Approximate values from a learned model for possibly hypothetical materials (not simulated directly).

crystal & functional & remark & conduction band lineup (La0.5Bi0.5GaO3 measured from Na0.5Ag0.5NbO3) [eV] \\
\hline
Na0.5Ag0.5NbO3/La0.5Bi0.5GaO3 on LaAl0.25Sc0.75O3(001) & an ML model of a dielectric-dependent hybrid + SOC & this method failed a lab check & 1.46 \\